Estimates for ideal, clean interfaces

formula; method; remark; interfacial work of separation [J/m²]
1T'-MoTe₂(001)/fergusonite GdNbO₄(010) stack; surrogate r2SCAN+rVV10; this method failed a lab check: work of separation; 0.2
Imma BaPbO3(100) on Pna21 BiInO3(010); surrogate r2SCAN+rVV10; -; 2.3